| crystal | space group | case | functional | remark | formation energy of the defect with the Fermi level at mid-gap, under growth conditions that favour it [eV] |
|---|---|---|---|---|---|
| HfZnN2 | I41/amd | niobium at the hafnium position | an ML model of the study of a defect (r2SCAN, against HSE06's band edges) | further charges may be stable | 0.62 |